Estimates only: a machine-learned model predicted what each named method would give, and no value below is a calculation or measurement. Some random noise has been added.

Our ML-predicted r2SCAN estimate of the work of separation (relaxed, with the impurity staying on whichever surface gives the lower energy) for the Rh(001)/HfO2(001) (tetragonal zirconia structure) junction incorporating N impurities at 6.3e14 cm⁻² (remark: not checked against measurements) is 0.41 J/m².
ML-predicted r2SCAN puts the relaxed separation work for Ru(0001) on SnO2(110) (rutile structure) with an amount of H equivalent to 0.80 ML between them (remark: not checked against measurements) at 0.32 J/m2.
Going by ML-predicted r2SCAN+rVV10, the relaxed separation work (lower of the values for leaving the impurity on the film or on the substrate) for Ni(001) in contact with LiTaO3(11-20) (lithium niobate structure) across an interface containing an amount of P equivalent to 2/3 ML (remark: this method failed a lab check: a work of adhesion's change between two substrates) should be 1.2 J/m².
ML-predicted r2SCAN predicts the relaxed separation work for Ag(001) on ZrN(001) (rock salt structure) with H at an areal density of 3.8 nm^-2 where the two meet (remark: not checked against measurements) to be about 1.11 J/m².
In the ML-predicted r2SCAN+rVV10 description of a film of W(110) on C-ended ζ-Fe2N-type W2C(110) with 1.1e15 Mg atoms per square centimetre at the interface (remark: this method has passed no lab check, and failed one on pairs that react), the interfacial work of separation is about 2.87 J/m².
For FeB-type TiB(210) coated with Cr(110), with 3.8 atoms of C per square nanometre at the boundary (remark: not checked against measurements), the work of separation expected from ML-predicted r2SCAN is 4.49 J/m².
For the Ru(0001)/Pd-ended delafossite-type PdCoO2(0001) junction incorporating 0.57 ML of Cl (remark: not checked against measurements), the work of separation (relaxed separated slabs minus the joined interface, per unit area, with the impurity on its preferred side) expected from ML-predicted r2SCAN is 1.4 J/m².
Checked the ML-predicted r2SCAN+rVV10 work of separation for Nb(110) on BaO-ended cubic perovskite-type BaTiO3(001) with H at an areal density of 7.4 nm^-2 between them (remark: this method failed a lab check: a work of adhesion's change between two substrates) and got 0.9 J/m2.
For a system consisting of Pb(001) bonded to Mo2C(111) (ζ-Fe2N structure) with an amount of B equivalent to 1/2 ML in between (remark: this method has passed no lab check, and failed one on pairs that react), the ML-predicted r2SCAN+rVV10 interfacial work of separation is 2.0 J/m².
For an interface holding 4.3 F atoms per square nanometre between Au(001) and V-ended aluminium diboride-type VB2(0001) (remark: this method has passed no lab check, and failed one on pairs that react), the relaxed work of separation (impurity left on the energetically preferred surface) expected from ML-predicted r2SCAN+rVV10 is 2.21 J/m2.
